Estimates, from a fitted model

# ML-estimated elastic constant C11 [GPa]; ML-estimated mean atomic volume [Å³ per atom]; ML-estimated enthalpy of formation [eV/atom]; ML-estimated Debye temperature Θ_D [K]; ML-estimated Young's modulus [gigapascals]
EuHf10 is 149 24 -0.09 210 120
Fe0.53Ni0.47 is 236 11.5 -0.05 420 190
Nb0.1Mo0.9 is 456 15.7 -0.05 440 330
Cs6Cr4HgBr19 is 23.3 33 -1.47 128 19
Nb0.92Ta0.08P0.95 is 349 15.8 -1.03 547 300
Ba2NCl is 70 27 -1.63 203 53
CoPd12 is 244 14.5 -0.01 285 150
V0.12Ta0.88 is 263 17.6 -0.01 252 170
Mg0.96Mn0.04O2H2 is 156 8.2 -1.89 570 90
GeAu3 is 151 17.0 0.01 146 57
Ca0.081Mg0.0662Al1.9Zn0.0028Fe2.925Si3O12 is 303 9.6 -2.76 714 230
Re0.6Ru0.4 is 592 14.2 -0.11 447 480
Ag0.3Pd0.7 [Fm-3m] is 200 15.4 -0.05 269 130
Sr3NiSb2O9 is 225 12.7 -2.39 408 150
LiS is 59 17.0 -1.14 401 50
Al6MoO12 is 262 10.3 -3.09 732 240